Surrogate-model predictions for materials that may not exist:

amorphous Sn–Mg–Hf–In–O (26.3 at.% Sn, 6 at.% Mg, 2.1 at.% Hf, 1.1 at.% In and 64.5 at.% O); ML-DFT (r2SCAN) (remark: a learned potential made the glass); dielectric constant κ (static): 14.5
amorphous B–Si–O–N (20.4 at.% B, 20.4 at.% Si, 34.3 at.% O and 24.8 at.% N); ML-DFT (r2SCAN) (remark: a learned potential made the glass); dielectric constant κ (static): 4.72
amorphous Ni56Si37B7 oxide; ML-DFT (r2SCAN) (remark: a learned potential made the glass); dielectric constant κ (static): 7.35
amorphous Si–W–O–N (25.1 at.% Si, 7.9 at.% W, 52.9 at.% O and 14.1 at.% N); ML-DFT (r2SCAN) (remark: a learned potential made the glass); dielectric constant κ (static): 6.29